Machine-learning estimates, not calculations

We ran ML-estimated HSE06 on interstitial N atoms in the -1 charge state in ZrO2 in P21/c (monoclinic) and found that its activation energy for migration is 2.13 eV.